| Crystal | Space group | System | Theory | Remark | Result |
|---|---|---|---|---|---|
| F5Hg2K | No. 14 | - | ML-r²SCAN | without LO-TO splitting | top zone-centre optical mode 426 cm^-1 |
| Ca6In2NSe | No. 225 | - | ML-r2SCAN+rVV10 | - | heat of formation -0.99 eV atom⁻¹ |
| MgO5Te2 | No. 60 | magnesium self-interstitial (Mg_{i}), growth conditions giving the lowest defect formation energy | ML-r2SCAN with HSE06 band edges | further charges may be stable | defect formation energy with E_F halfway between the VBM and CBM 3.37 eV |
| ScSiTe3 | No. 162 | fluorine incorporated on the tellurium sublattice (F_{Te}), growth conditions giving the lowest defect formation energy | ML-r2SCAN+rVV10 with HSE06 band edges | further charges may be stable | defect formation energy with E_F halfway between the VBM and CBM 1.61 eV |
| film of tetragonal Si3Ge(112) [diamond structure (110)] on tetragonal InGaSb2(100) [zincblende (110)] | - | - | ML-r2SCAN+rVV10 with HSE06 band edges | - | hole barrier from Si3Ge into InGaSb2 -0.12 eV |
| O6Pd2SeV | No. 11 | - | ML-r2SCAN+U | - | CBM effective mass 3.3 m_e |
| cubic CuAu3(110)/cubic YPtSb(110) stack | - | - | ML-r2SCAN+rVV10 | this method failed a lab check | W_sep 2.43 J/m2 |
| Cs3F8MnTl3 | No. 166 | - | ML-r²SCAN | - | CBM effective mass 0.62 m_e |
| film of rhombohedral RbLaS2(0001) on cubic AlP(110) | - | - | ML-r2SCAN+rVV10 with HSE06 band edges | - | hole barrier from RbLaS2 into AlP 1.69 eV |
| NaSiV | No. 189 | - | ML-r²SCAN | - | predicted electronic band gap 0.00 eV |
| amorphous Sn0.62Ga0.27Al0.07Ge0.04O1.83 | - | - | ML-r2SCAN+rVV10 | a learned potential made the glass | mass per unit volume 6.06 g cm⁻³ |
| Er2Hg3Sn | P3m1 | - | ML-r²SCAN | - | bulk resistivity at room temperature 72 μΩ-cm |